ML-r2SCAN gives Ba<sub>3</sub>Cu<sub>3</sub>P<sub>2</sub>S<sub>10</sub> (space group P2/m) an ionic permittivity of 5.1.
ML-r2SCAN and HSE06 predicts that Y<sub>4</sub>CoSeS<sub>6</sub> (space group P6<sub>3</sub>mc) has an ionic permittivity of 10.6.
ML-r2SCAN and r2SCAN+rVV10 gives BaCaGeSe<sub>4</sub> (space group Ama2) an ionic permittivity of 5.9.
ML-r2SCAN+U and HSE06 predicts that BaNb2O6 (space group Pmc21) has an ionic permittivity of 77.
ML-r2SCAN gives PtAsP (space group P2<sub>1</sub>3) an ionic permittivity of 2.77.
ML-r2SCAN predicts that Ca<sub>2</sub>BeSb<sub>2</sub> (space group I-42d) has an ionic permittivity of 7.7.
ML-r2SCAN+U and HSE06 predicts that Na<sub>3</sub>Mn<sub>2</sub>AsO<sub>6</sub> (space group C2/m) has an ionic permittivity of 7.7.
ML-r2SCAN+U and HSE06 gives CaMn2SnO6 (space group R3) an ionic permittivity of 8.4.
ML-r2SCAN and r2SCAN+rVV10 gives Y<sub>3</sub>InS<sub>6</sub> (space group Cmc2<sub>1</sub>) an ionic permittivity of 7.6.
ML-r2SCAN gives ZnSnAsP (space group Cc) an ionic permittivity of 2.26.
ML-r2SCAN predicts that Na<sub>2</sub>Rh<sub>2</sub>SnO<sub>6</sub> (space group C2/m) has an ionic permittivity of 4.7.
ML-r2SCAN and HSE06 gives CaCu<sub>7</sub>Si<sub>3</sub>Ag<sub>3</sub>F<sub>30</sub> (space group P-1) an ionic permittivity of 4.9.
ML-r2SCAN predicts that Mg<sub>3</sub>Ti<sub>2</sub>CN<sub>6</sub> (space group C2/m) has an ionic permittivity of 39.3.
ML-r2SCAN gives CaAlO(BO<sub>3</sub>) (space group Pnma) an ionic permittivity of 5.5.
ML-r2SCAN and r2SCAN+rVV10 gives CsDySe2 (space group R-3m) an ionic permittivity of 6.6.
ML-r2SCAN predicts that ZnScRhO<sub>4</sub> (space group Imma) has an ionic permittivity of 7.2.
ML-r2SCAN and r2SCAN+rVV10 predicts that RbNbTl2SeCl12 (space group Cm) has an ionic permittivity of 6.6.
ML-r2SCAN gives Tm<sub>3</sub>Al<sub>5</sub>O<sub>12</sub> (space group Pm) an ionic permittivity of 8.8.
ML-r2SCAN gives DyInS<sub>3</sub> (space group P6<sub>3</sub>cm) an ionic permittivity of 8.1.
ML-r2SCAN and r2SCAN+rVV10 gives Dy(OK)2Br (space group P21/m) an ionic permittivity of 5.6.
ML-r2SCAN+rVV10 and HSE06 predicts that Mg<sub>3</sub>WN<sub>4</sub> (space group Pmc2<sub>1</sub>) has an ionic permittivity of 3.87.
ML-r2SCAN+U and HSE06 gives CaFeF6 (space group P-1) an ionic permittivity of 4.36.
ML-r2SCAN predicts that RaAl<sub>2</sub>As<sub>2</sub>O<sub>7</sub> (space group R32) has an ionic permittivity of 4.8.
ML-r2SCAN and r2SCAN+rVV10 gives MgCd<sub>2</sub>Te<sub>3</sub> (space group Cc) an ionic permittivity of 2.73.
ML-r2SCAN+U and PBEsol+U predicts that K2Pd3US6 (space group Fmmm) has an ionic permittivity of 5.7.
ML-r2SCAN+U and HSE06 gives CoC2O4·2H2O (space group C2/c) an ionic permittivity of 2.41.
ML-r2SCAN gives Ca<sub>4</sub>BeP<sub>8</sub> (space group P2<sub>1</sub>) an ionic permittivity of 5.9.
ML-PBEsol+U gives CaLa<sub>3</sub>In<sub>4</sub>O<sub>12</sub> (space group Pm) an ionic permittivity of 17.8.
ML-r2SCAN predicts that AcTaO<sub>4</sub> (space group P2<sub>1</sub>3) has an ionic permittivity of 18.2.
ML-r2SCAN predicts that NaAlGeO4 (space group Pnma) has an ionic permittivity of 4.52.
ML-r2SCAN and r2SCAN+rVV10 predicts that Ba(OH)Br (space group Pnma) has an ionic permittivity of 5.5.
ML-r2SCAN and HSE06 predicts that CaSO<sub>3</sub> (space group Pnma) has an ionic permittivity of 5.6.